Approximate values from a learned model for real and hypothetical materials (not calculations):

| Compound | Space group | System | Theory | Remark | Result |
|---|---|---|---|---|---|
| (103) orthorhombic Co₂PdZr₆ surface | Immm | - | ML-r²SCAN | - | vacuum work function 3.72 eV |
| cubic S₂Zr | Fd3̄m | Liᵢ | ML-HSE06 | further charges may be stable | (+1/0) defect level above the top of the valence band 1.30 eV |
| tetragonal GaSiSr | I4₁md | - | ML-r²SCAN | - | bulk elastic modulus 58 GPa |
| tetragonal La₂O₅Sn₂ | P4̄m2 | - | ML-r2SCAN+rVV10 | - | bulk elastic modulus 61 GPa |